Approximate values from a learned model for known or invented materials

We ran ML-HSE on non-crystalline Te₀.₈₁Ge₀.₁₃Ga₀.₀₆ (remark: a learned potential made the glass) and found that its predicted energy gap excluding band tails is 1.2 eV. When non-crystalline Si₀.₅₇Al₀.₂₈Sc₀.₁₅O₁.₇₈ is calculated with an ML model of a learned potential, the mass density (ρ) is 2.5 g/cm3. When the (20-25) surface of Ca₇GaCuRu₇O₂₂ (R3m) is calculated with ML-r²SCAN, the E_vac − EF is 4.0 eV. We ran ML-r²SCAN on the (01-11) surface of BaCI (P-3m1) and found that its surface energy σ is 0.1 J/m². When BaY₄Te₆ (Cmcm) is calculated with ML-r2SCAN+rVV10, the intraband plasma frequency is 2.3 eV. When non-crystalline silicon yttrium oxynitride (Y/(Si+Y) = 0.11, N/(N+O) = 0.07) is calculated with ML-r²SCAN (remark: a learned potential made the glass), the per-atom formation energy is -2.8 eV/atom. When trigonal discandium carbide (10-10) on an α-SeO₂(100) substrate is calculated with ML-r2SCAN+rVV10 with HSE06 band edges (remark: this method failed a lab check), the φBn is 1.9 eV. When CrSiO₃ (R-3) is calculated with ML-r2SCAN+rVV10 (remark: without LO-TO splitting), the highest Γ-point phonon frequency is 831 1/cm. We ran ML-r2SCAN+rVV10 on CeBr6F2 (P-1) and found that its effective mass of holes is 2.2 m_0. We ran ML-r2SCAN with HSE06 band edges on the Naᵢ defect in Na₄UO₅ (I4/m) (remark: further charges may be stable) and found that its (+1/0) CTL above the VBM is 3.1 eV. We ran ML-HSE06 with spin–orbit coupling on an InₓAl₁₋ₓSb (x = 0.1875)/AlAs₁₋ₓSbₓ (x = 0.0625) heterostructure, pseudomorphic on GaSb(110) (remark: this method failed a lab check) and found that its valence-band edge of In₀.₁₈₇₅Al₀.₈₁₂₅Sb above that of AlAs₀.₉₃₇₅Sb₀.₀₆₂₅ is 0.5 eV. We ran ML-r2SCAN+rVV10 on non-crystalline La₀.₈₁Hf₀.₁₉O₁.₅₉ (remark: a learned potential made the glass) and found that its energy of formation ΔEf is -3.7 eV/atom. We ran ML-r²SCAN on S₁₅Sb₄ (I-43d) and found that its modulus of elasticity in shear is 7 GPa. When YMnMoO₆ (P-31c) is calculated with ML-HSE, the predicted band gap Eg is 2.0 eV. We ran ML-r2SCAN+rVV10 on the V_Te[0] defect in InPb₃Te₂S₃ (P2₁2₁2₁) (Te-rich limit) and found that its E_form is 0.8 eV. We ran ML-r2SCAN+rVV10 on the (001) surface of Ni₈Zn (I4/mmm) and found that its E_vac − EF is 4.6 eV. We ran an ML model of a dielectric-dependent hybrid with spin–orbit coupling on a strontium germanate/Sr₀.₅Ca₀.₅Sn₀.₇₅Ge₀.₂₅O₃ heterostructure, pseudomorphic on La₀.₅Y₀.₅Al₀.₅Sc₀.₅O₃(001) (remark: this method failed a lab check) and found that its valence-band edge of SrGeO₃ above that of Sr₀.₅Ca₀.₅Sn₀.₇₅Ge₀.₂₅O₃ is 0.7 eV. When Zn₄BP₃H₁₂Ru₄ (P1) is calculated with ML-r²SCAN, the static dielectric constant is 13. When the osmium–yttrium anti-site defect pair in Y₃Sn₂OsPt₄Se (Cm) (charge: 0) is calculated with ML-r²SCAN, the defect formation energy E_form of a closely spaced antisite pair is 3.3 eV. We ran ML-r2SCAN+D3 on amorphous Ge11Si7Te73Se9 (remark: a learned potential made the glass) and found that its predicted energy gap excluding band tails is 1.0 eV. When Cu8FeBe3O16 (P-4m2) is calculated with ML-r²SCAN, the bulk modulus K is 202 GPa. When amorphous Pt73Ir27 is calculated with ML-r²SCAN (remark: a learned potential made the glass), the mass density (ρ) is 14.4 g/cm3. When the V_Au[0] defect in LaAuSb (P6₃/mmc) (Au-rich limit) is calculated with ML-r²SCAN, the E_form is 0.7 eV. We ran ML-r²SCAN on the (001) surface of Sr₃Y₂O₇ (I4/mmm) and found that its E_vac − EF is 4.3 eV.